glassy Si0.77H0.23 (2.090 g/cm3); ML-r2SCAN+rVV10 (remark: a learned potential made the glass); formation energy: 0.2 eV/atom
Rb2SnS3 (C2/m); ML-HSE; formation energy: -1.0 eV/atom
SrCu2Te2 (Pnma), (100) slab, from the bulk band edges; ML-HSE; ionization energy: 4.0 eV
KBC2F8 (P2_1/m), (010) slab; ML-r²SCAN; surface energy: 0.1 J/m2
MgAuZn (Pnma); ML-r²SCAN; predicted band gap: 0.0 eV
Mg2Ga3SiRu2 (P4/mmm), (110) slab; ML-r²SCAN; work function: 4.0 eV
Sn7MoO16 (P-1); ML-r2SCAN+U (remark: without LO-TO splitting); highest zone-center phonon frequency: 772 cm-1
Ag2F (01-11) on a SrAl4O7 (100) substrate; ML-r2SCAN+rVV10 with HSE06 band edges (remark: this method failed a lab check); electron barrier: 2.8 eV
manganese (Im-3m), isolated Ga impurity; ML-r²SCAN; heat of solution from its element: -0.6 eV
HfSiS (001) on a Na3OCl (100) substrate; ML-r2SCAN+rVV10 with HSE06 band edges (remark: this method failed a lab check); electron barrier: 1.5 eV
ThO2 (110)/GeSb2Te4 (0001) interface; ML-r2SCAN+rVV10 (remark: this method failed a lab check); work of separation: 0.4 J/m²
Rh (111) on a ZrO2 (111) (baddeleyite type) substrate; ML-r2SCAN+rVV10 with HSE06 band edges; electron barrier: 1.9 eV
LaOF (P4/nmm), Ti on La's site; ML-r2SCAN with HSE06 band edges (remark: further charges may be stable); transition level above valence band (0/-1): 5.0 eV
a-Hf0.9Zr0.1O2 gate dielectric on InP; ML-r2SCAN with hybrid band edges (remark: a learned potential made the glass; this method failed a lab check); electron barrier: 2.6 eV
MnTiO3 (10-14)/t-ZrO2 (100) interface, lattice match 2; ML-r2SCAN+rVV10 (remark: this method failed a lab check); work of separation: 1.7 J/m²
BaNa4Mn7F24 (P2_1/m); ML-r2SCAN+U; predicted band gap: 0.3 eV
Mg2GaPN4 (Pnma), N vacancy; ML-r2SCAN with HSE06 band edges (remark: further charges may be stable); transition level above valence band (0/-1): 3.1 eV
Ta6AlC4 (R-3c); ML-r²SCAN; plasma frequency: 3.0 eV
BaSr2MgMn2Si6O18 (C2/c); ML-HSE; electronic permittivity: 2.8
mercury(II) molybdate (C2/c); ML-r2SCAN+U; predicted band gap: 2.6 eV
Ag5Ga4 (Immm); ML-r²SCAN; shear modulus: 21 GPa
GaAl3O6 (P321), (11-21) slab; an ML model of the study of adsorption in HSE06 (starting from r2SCAN's structures); adsorption energy of OH by HSE06: 0.6 eV
indium (I4_1/amd), isolated Ru impurity; ML-r²SCAN; heat of solution from its element: 1.2 eV
SrPb2Pd2S7 (Cmc2_1), (100) slab; ML-r²SCAN; ionization energy: 5.3 eV
Cs2BaMo3P4O17 (P3m1), for T = 300 K; ML-r2SCAN+U; isotopically pure lattice thermal conductivity: 1.3 W/(m K)
Ba2ZrTe2S2 (R-3); ML-r²SCAN; electronic permittivity by r2SCAN: 7.7
calcium hafnate (Cmcm), (010) slab; ML-r²SCAN; surface energy: 1.3 J/m2
RbEuBeF6 (P2_1/m); ML-HSE; electronic permittivity: 2.1
VNi5Pt2 (Pbam), (010) slab; an ML model of the study of adsorption in HSE06+D4 (starting from r2SCAN's structures); adsorption energy of H by HSE06+D4: -0.8 eV
VBO4 (I4_1/amd); ML-r²SCAN (remark: without LO-TO splitting); highest zone-center phonon frequency: 1037 cm-1
glassy ZrO2/B2O3-doped GeO2 (14.1 mol% ZrO2 and 8.1 mol% B2O3); ML-r2SCAN+rVV10 (remark: a learned potential made the glass); density: 3.7 g/cm³
CoVO3 (Pnma), (021) slab; ML-r2SCAN+U+rVV10; surface energy: 1.3 J/m2